Machine-learning estimates, not calculations

Q: What does ML-predicted HSE06 give for substitutional Lu on the Hf sublattice next to Na in place of one Hf atom in monoclinic HfO2?
A: The energy released by the reaction Lu_Hf(0) + Na_Hf(+1) → Lu_Hf–Na_Hf(+1) is 0.65 eV.